Formula; Space group; System; Method; Remark; Result
Mn₂CuAl₅; P4/mmm; (103) surface; ML-DFT (r2SCAN); -; adsorption energy of NH3 by r2SCAN -0.8 eV
bilayer Nb2GeI6; -; -; ML-r2SCAN+rVV10; this method failed a lab check; work of separation 0.23 J/m²
BaAl₄Te₇; Pmn2₁; -; ML-hybrid DFT (HSE06); -; estimated band gap 2.3 eV
BiY₁₇FeGa₅O₃₆; Cm; -; ML-DFT (r2SCAN); -; estimated band gap 1.8 eV
AlGa₄N₅; P31m; -; ML-DFT (r2SCAN); -; shear modulus 117 GPa
LaAu₂SiMg; P4/nmm; -; ML-DFT (r2SCAN); -; estimated band gap 0.0 eV
amorphous Ge14Ga5Te81; -; -; ML-hybrid DFT (HSE06); a learned potential made the glass; estimated gap without tail states 1.2 eV
CdAs₂; P4₃2₁2; V_As center; ML-r2SCAN with HSE06 band edges; further charges may be stable; transition level above valence band (+1/0) 0.7 eV